Surrogate-model predictions for materials that may not exist (not first-principles results)

compound  space group  method  static dielectric constant
orthorhombic SnHfO4  Pnna  ML-r2SCAN meta-GGA  16.7
monoclinic Al2Ag2SeS3  C2  ML-r2SCAN meta-GGA  7.9
monoclinic Ni2As2O7  P21/c  ML-r²SCAN+U and HSE06  8.2
monoclinic BaInMnF6  C2  ML-r²SCAN+U and HSE06  10.0
cubic Fe2MgO4  Fd-3m  ML-r2SCAN meta-GGA  15.5
orthorhombic Al2BeO4  Ama2  ML-HSE06 hybrid DFT  6.6
triclinic Ca3Ba2BOF11  P1  ML-r2SCAN meta-GGA  8.7
orthorhombic YNiSeO7H3  Pnma  ML-r²SCAN+U and HSE06  8.0